strontium in molybdenum at 900 K / ML-DFT (r2SCAN) / intergranular segregation free energy: -2.20 eV
tin in cobalt at 800 K / ML-DFT (r2SCAN) / intergranular segregation free energy: -0.64 eV
bromine in cobalt at 600 K / ML-DFT (r2SCAN) / intergranular segregation free energy: -1.22 eV
Sb in Pd at 600 K / ML-DFT (r2SCAN) / intergranular segregation free energy: -0.36 eV
chlorine in aluminum at 800 K / ML-DFT (r2SCAN) / intergranular segregation free energy: -1.39 eV
zirconium in aluminum at 850 K / ML-DFT (r2SCAN) / intergranular segregation free energy: -0.42 eV
hydrogen in silver at 550 K / ML-DFT (r2SCAN) / intergranular segregation free energy: 0.00 eV
indium in rhodium at 400 K / ML-DFT (r2SCAN) / intergranular segregation free energy: -0.56 eV
zirconium in ruthenium at 500 K / ML-DFT (r2SCAN) / intergranular segregation free energy: -0.66 eV
tantalum in nickel at 750 K / ML-DFT (r2SCAN) / intergranular segregation free energy: -0.51 eV
N in Al at 800 K / ML-DFT (r2SCAN) / intergranular segregation free energy: -0.32 eV
lithium in palladium at 600 K / ML-DFT (r2SCAN) / intergranular segregation free energy: -0.02 eV
La in Ta at 550 K / ML-DFT (r2SCAN) / intergranular segregation free energy: -1.35 eV
thallium in palladium at 600 K / ML-DFT (r2SCAN) / intergranular segregation free energy: -0.27 eV
chlorine in aluminum at 550 K / ML-DFT (r2SCAN) / intergranular segregation free energy: -1.41 eV
ruthenium in tantalum at 600 K / ML-DFT (r2SCAN) / intergranular segregation free energy: -0.44 eV
chlorine in cobalt at 500 K / ML-DFT (r2SCAN) / intergranular segregation free energy: -1.26 eV
nitrogen in nickel at 700 K / ML-DFT (r2SCAN) / intergranular segregation free energy: -0.83 eV
antimony in copper at 750 K / ML-DFT (r2SCAN) / intergranular segregation free energy: -0.71 eV
zirconium in molybdenum at 850 K / ML-DFT (r2SCAN) / intergranular segregation free energy: -0.59 eV
palladium in rhodium at 550 K / ML-DFT (r2SCAN) / intergranular segregation free energy: -0.24 eV
nickel in titanium at 600 K / ML-DFT (r2SCAN) / intergranular segregation free energy: -0.63 eV
iodine in copper at 400 K / ML-DFT (r2SCAN) / intergranular segregation free energy: -1.32 eV
gold in aluminum at 450 K / ML-DFT (r2SCAN) / intergranular segregation free energy: -0.46 eV